# Output of a DFT surrogate for materials that may not exist

ML-r2SCAN+rVV10 predicts that PtKCsBr₆ in P312, No. 149 has an effective mass of holes in the a–b plane of 10.1 mₑ.

ML-r2SCAN meta-GGA gives Mg₃Zr₂Cu₁₁Te₃Pd in R3m, No. 160 a density of states at the Fermi energy of 0.351 per eV per atom.

ML-r2SCAN meta-GGA predicts that Zr₃SiBi₂O₁₁ in Pmn2₁, No. 31 has an elastic tensor component C11 of 217 GPa.

ML-r2SCAN meta-GGA predicts that Zn₂CdZr₂ in I4/mmm, No. 139 has a wavelength of the reflectance dip of 483 nm.

ML-r2SCAN meta-GGA predicts that Zr₃N in Cmme, No. 67 has a density of states at the Fermi energy of 0.564 per eV per atom.

ML-r2SCAN meta-GGA predicts that Be30Co5Ni3Pd2 in R3m has an ω_p,min of 3.05 eV.

ML-r2SCAN meta-GGA gives Co₃Er₂B₂ in Cmmm, No. 65 a spectral reflectance R(λ) at 650 nm of 55.4 %.

ML-r2SCAN meta-GGA predicts that Ga₂Pt₁₅Sc₂ in P3̄m1, No. 164 has a ratio of absorption cross-section to particle volume for a small sphere suspended in water at wavelengths of 400 to 700 nm of 10.2 μm²/μm³.

ML-r2SCAN+rVV10 and r2SCAN predicts that RbCdCl₃ (rubidium cadmium chloride) in P6₃/mmc, No. 194 has an effective longitudinal optical phonon frequency of 18.7 meV.

ML-r2SCAN meta-GGA gives Gd2Fe17P3 in R-3m a d ln μ/d ln V of the magnetic moment μ of 0.61.

ML-r2SCAN + SOC gives TiGa₂SrO₆ in C2/c, No. 15 a band gap E_g including spin-orbit coupling (r2SCAN) of 3.94 eV.

ML-r2SCAN meta-GGA predicts that Ga₂Ca₃As₄ in P2₁/c, No. 14 has a P-wave velocity V_P of 4.76 km s⁻¹.

ML-r2SCAN meta-GGA gives Pd₂Ir₉B₈ in Immm, No. 71 a DOS at E_F of 0.327 per eV per atom.

ML-r2SCAN meta-GGA gives Au₆Pt₁₀Ni₂CrAl₁₀ in P4/mmm, No. 123 an elastic tensor component C12 of 152 GPa.

ML-HSE06 hybrid DFT predicts that Ag2FeAlSe4 in P42/m has an α_el of 32.3 Å³ per formula unit.

ML-r2SCAN shifted to the HSE06 gap gives Hf₂Ba₂GeAsHO₉ in C2, No. 5 a birefringence at 589 nm of 0.064.

ML-r2SCAN+rVV10 with HSE06 band edges predicts that SnTe(111)/TiO₂(110) [P4₂/mnm] has a conduction-band offset (SnTe minus TiO₂) of 0.11 eV.

ML-r2SCAN+rVV10 shifted to the HSE06 gap gives C₁₃H₁₆ClNbGa₃O₃ in P1̄, No. 2 a photon energy at which the direct absorption coefficient reaches 10 μm⁻¹ of 3.61 eV.

ML-r2SCAN meta-GGA predicts that Ta₄SrBa₄SbN₉ in P4/mmm, No. 123 has an E_ZPE of 52.9 meV atom⁻¹.

ML-r2SCAN shifted to the HSE06 gap gives CsRbTcF6 in P-31c a photon energy at which the direct absorption coefficient reaches 1 μm⁻¹ of 6.35 eV.

ML-r2SCAN meta-GGA predicts that a neutral Cu vacancy in ZrCuKSe₃ in Cmcm, No. 63 has a total magnetic moment change ΔM upon vacancy formation of 0.001 Bohr magnetons.

ML-r2SCAN meta-GGA gives Rh₅TiSbAs₂ in P4/mmm, No. 123 an ε_2 at 0.5 eV excluding the intraband (Drude) term of 48.

ML-r2SCAN+rVV10 predicts that Ga2S3 in P61 has a P-wave velocity V_P of 4.51 km s⁻¹.

ML-r2SCAN meta-GGA predicts that BiCsO₂ in C2/c, No. 15 (T = 300 K) has a Γ_4ph as a percentage of Γ_total for heat-carrying phonons of 15.0.